ML estimates for possibly hypothetical materials:

rhombohedral ordered Cd₀.₅Mg₀.₅Te (space group #166), temperature: 300 K | ML-r2SCAN+rVV10 | median speed (heat carriers) 1.88 km/s
tetragonal Ni₂Ca₂Fr₂O₅ (space group #119), temperature: 300 K | ML-r2SCAN | median speed (heat carriers) 2.16 km/s
PbSnSe2 (space group R3m), at 300 K | ML-r2SCAN+rVV10 | median speed (heat carriers) 1.35 km/s
Mg4VO5 (space group R-3m), at 300 K | ML-r2SCAN+rVV10 | median speed (heat carriers) 4.75 km/s
monoclinic Ti₂Lu₂O₇ (space group #12), temperature: 300 K | ML-r2SCAN | median speed (heat carriers) 2.71 km/s
monoclinic La₂Si₂O₇ (space group #12), temperature: 300 K | ML-r2SCAN | median speed (heat carriers) 2.89 km/s
Ni2ZnWN4 (space group I-42m), at 300 K | ML-r2SCAN | median speed (heat carriers) 2.66 km/s
hexagonal LaPO₄ (space group #180), temperature: 300 K | ML-r2SCAN | median speed (heat carriers) 2.92 km/s
trigonal AlSiS₃ (space group #162), temperature: 300 K | ML-r2SCAN+rVV10 | median speed (heat carriers) 4.36 km/s
Fr6Cs9Re10Br45 (space group P21), at 300 K | ML-r2SCAN+rVV10 | median speed (heat carriers) 1.044 km/s
Li2Se (space group Fm-3m), at 300 K | ML-r2SCAN | median speed (heat carriers) 2.69 km/s
rhombohedral MgPbF₆ (space group #148), temperature: 300 K | ML-r2SCAN+U | median speed (heat carriers) 2.44 km/s
Na2Mo2O7 (space group Cmce), at 300 K | ML-r2SCAN | median speed (heat carriers) 2.33 km/s
monoclinic Mn₂Ca₂GeO₈ (space group #12), temperature: 300 K | ML-r2SCAN+U | median speed (heat carriers) 3.98 km/s
NaFe(CO3)2 (space group P21/m), at 300 K | ML-r2SCAN+U | median speed (heat carriers) 2.97 km/s
Na3InV2O8 (space group Pnnm), at 300 K | ML-r2SCAN+U | median speed (heat carriers) 2.64 km/s